Surrogate-model predictions for possibly hypothetical materials:

* Re5Ge2F2 (P-1): ML-r²SCAN formation energy -0.6 eV per atom
* Ga6Fe6U (Immm): ML-r²SCAN formation energy -0.2 eV per atom
* C28H28Cl6Fe2As4O2S2 (P-1): ML-r²SCAN+rVV10 formation energy -0.2 eV per atom
* RaMgRu3O9 (P-6m2): ML-r²SCAN formation energy -1.7 eV per atom
* Ba4Ir9B2 (P-3m1): ML-r²SCAN+rVV10 formation energy -0.2 eV per atom
* MnS2 (Pbca): ML-optB86b-vdW formation energy -0.5 eV per atom
* In2Nb3FeC2 (P3m1): ML-r²SCAN formation energy -0.3 eV per atom
* Fe10V6YSi5 (Pc): ML-r²SCAN formation energy -0.3 eV per atom